Estimates, from a fitted model

Columns: ML-estimated energy of formation [eV/atom]; ML-estimated thermal conductivity [W/(cm K)]
CuSi | -0.04 0.462
P42/n Nd4Ru2O11 | -2.7 0.0255
KEuMgI5 | -1.6 0.0066
HfPd₁₂ | -0.26 0.405
Pt₂As (P6̄2m, No. 189) | -0.28 0.106
TaFeSn₂ | -0.08 0.083
K₂CuSiO₄ | -2.2 0.0260
In₀.₉₂Cr₀.₀₈Te₀.₉₉ | -0.38 0.0089
iron monoantimonide | -0.08 0.056
GeFe2 | -0.08 0.091
NaSrPO₄ | -3.0 0.0203
scandium oxychloride | -3.3 0.083
LaPb | -0.74 0.116
SrFe₅O₆ | -1.8 0.0294
NbV₂ | -0.09 0.142
HfSb | -0.73 0.132
Ag2Bi3S8Sb | -0.28 0.00494
Zr₃N | -1.1 0.133
HfZn4Ga8 | -0.19 0.215
aluminum monoxide | -2.8 0.225
Ga₃Se₄ | -0.9 0.0198
CeYb₃ | -0.06 0.0141
SrTcIr₃O₉ | -1.4 0.0419
Ge8Mo11 | -0.17 0.087
Gd2B5F21 | -3.5 0.0297
Ba₂Cl₇Dy₃Se₃ | -2.5 0.0093
La₃CoGaO₇ | -3.0 0.0214
Mg₃GeO | -1.3 0.0287
InSb₂Se₄Cl | -0.47 0.0068
BiI₀.₀₂Br₀.₉₈O | -1.2 0.0098
Ba₃Nb₂Ni₄W₃O₂₁ | -2.4 0.0217
Ga₂Os | -0.25 0.077